Approximate values from a learned model for possibly hypothetical materials

- P$_{7}$H$_{34}$C$_{24}$ (Pmc2$_{1}$, No. 26): ML-r²SCAN+rVV10 m$_{e}$* 4.6 m_e
- I4/mmm NbGa3(001) on Fd-3m Si(110), fit 3: ML-r²SCAN+rVV10 (remark: this method failed a lab check) work per unit area to separate the interface into two free surfaces 2.42 J/m2
- Y$_{3}$Ni$_{2}$Sn$_{4}$(001) slab (C2/m, No. 12): ML-RPBE RPBE ΔE$_{ads}$(*H) -0.33 eV
- AgCo$_{2}$InTe$_{6}$ (C2/m, No. 12): ML-r²SCAN+rVV10 shear modulus 18.2 GPa
- Ba$_{3}$CuNi$_{2}$Sn$_{9}$ (Pmc2$_{1}$, No. 26): ML-r²SCAN bulk resistivity at room temperature 51 μΩ cm
- Y$_{2}$Ni$_{3}$Sn$_{5}$ (Cmc2$_{1}$, No. 36): ML-r²SCAN bulk resistivity at room temperature 43.9 μΩ cm
- Rb$_{2}$Se$_{2}$ (P-62m, No. 189), phosphorus substitutional on selenium: ML-HSE (remark: further charges may be stable) acceptor level (0/-1) above E$_{v}$ 1.58 eV
- SrSe$_{2}$(103) slab (I4/mmm, No. 139): ML-r²SCAN+rVV10 ionization potential 4.25 eV